Neural-network predictions for possibly hypothetical materials (not simulated directly)

1. CuLa8Rh5 in I-4: ML-r2SCAN reflectance at the dip 49.3 %